Crystal, Space group, Case, Method, Remark, Result
SrSnTeO6, P-31c, at 300 K, ML-r²SCAN, -, frequency at which the normalised accumulated lattice thermal conductivity reaches 50% 64.4 cm-1
BeZnOTe, #129, -, ML-HSE06+D3, -, net magnetic moment μ 0.000 μ_B/atom
N10H8NiO6, P1, -, ML-r2SCAN+rVV10, -, specific heat at constant volume at 298 K 1.00 kJ/(kg K)
NbFeIr₂ intermetallic, #123, -, ML-r²SCAN, -, single-crystal elastic constant C66 176.5 GPa
samarium sulfide (Sm₂S), #166, -, ML-r2SCAN+rVV10, -, single-crystal elastic constant C33 95 GPa
Y4RuAs, F-43m, -, ML-r²SCAN, -, transverse acoustic velocity 2.22 km/s
MgCoZnSn intermetallic, #71, -, ML-r²SCAN, -, reflectivity at the dip 51.7 %
Pd(001) on B-ended ScB2(11−21) (aluminium diboride structure), -, -, ML-r2SCAN+rVV10, this method failed a lab check, contact angle (CA) 0 degrees
Rb₄Ga₃Si₃O₁₂Cl, #218, temperature: 300 K, ML-r²SCAN, -, frequency at which the normalised accumulated lattice thermal conductivity reaches 90% 127 cm-1
Hf₃Zn₂Ga₄ intermetallic, #12, -, ML-r²SCAN, -, hyperbolic bandwidth 0.000 eV
CeMnAl, P-62m, -, ML-r²SCAN, -, wavelength at the reflectance minimum 492 nm
terbium rhodium arsenide (Tb₄Rh₇As₆), #229, neutral As monovacancy, ML-r2SCAN+rVV10, 4f moments left out, vacancy-induced Δμ_tot -0.001 Bohr magnetons